Estimates for ideal, clean interfaces

compound, method, remark, work of separation [J/m²]
α-Pt2Si(100)/c-BN(110) interface, ML-predicted r2SCAN+rVV10, this method failed a lab check: work of separation, 1
fluorite-type CaF2(111)/Tl(0001) interface, ML-predicted r2SCAN+rVV10, this method failed a lab check: a work of adhesion's change between two substrates, 0.34
L10 NbIr(100)/tetragonal W5Si3(110) interface, ML-predicted r2SCAN+rVV10, -, 5.03
TiAl-terminated antiperovskite-type Ti3AlC(001)/Pt(111) interface, ML-predicted r2SCAN+rVV10, "this method has passed no lab check, and failed one on pairs that react", 5.14
orthorhombic Co2Si(101)/L-Mg2NF(101) interface, ML-predicted r2SCAN+rVV10, this method failed a lab check: work of separation, 1.62
orthorhombic YGe3(010)/cubic YMg(110) interface, ML-predicted r2SCAN+rVV10, -, 2.73
Pm-3n Nb3Te(100) on P21/m ZrSe3(001), ML-predicted r2SCAN+rVV10, this method failed a lab check: work of separation, 2.23
hexagonal YCu5(10-10)/tetragonal FePd(101) interface, ML-predicted r2SCAN+rVV10, -, 3.06
SiO2(110) (rutile type)/Ca(111) interface, ML-predicted r2SCAN+rVV10, this method failed a lab check: a work of adhesion's change between two substrates, 1.64
trigonal HfTe2(0001)/cubic Pd3Sn(100) interface, ML-predicted r2SCAN+rVV10, -, 1.48
tetragonal CdSnP2(110)/P-AuBr(001) interface, ML-predicted r2SCAN+rVV10, -, 0.24
cubic Pd3Sn(111)/rhombohedral NaNO3(0001) interface, ML-predicted r2SCAN+rVV10, this method failed a lab check: work of separation, 0.44